Rough figures, taken from calculations and perturbed at random.

Approximate r2SCAN | vacancy-mediated selenium diffusion on the arsenic sublattice in GaAs (q = +2) (remark: The guest and the vacancy have formal charges of one sign, so they may repel, and be kept together only by the definition) | top of the highest hop in which the guest moves | about 1.57 eV
Within approximate HSE06, the metastable transition level above valence band (+4/+3) for Si on C's site next to interstitial C in 4H-SiC (P63mc) (remark: Si_C–C_i(+4) has rearranged away from the named sites; Si_C–C_i(+4) may not be converged) comes to 1.0 eV.
The approximate HSE06 value of the binding energy (positive if they attract) (between neutral defects) for a nearest-neighbor F(N)–P(N) pair in GaN is 0.72 eV.
Note on a-Mo0.33Si0.67/Si interface model 3 with Sn_Si in plane 5 (site 1, 4 Si in the first shell): segregation energy from the bulk with approximate r2SCAN (VASP, relaxed, force limit: 0.01, spin orbit: False) is 0.1 eV.
With exchange and correlation described by approximate HSE06+SOC, the electron barrier from the first layer into the second for the GaSb–Al0.3125Ga0.6875As0.0625Sb0.9375 heterointerface, strained to GaSb (110) is about 0.09 eV.
If you need the valence offset (film less substrate) for Fm-3m MgO(100) on C2/m Ga2O3(100), approximate r2SCAN+rVV10 with HSE06 band edges gives 0.40 eV.
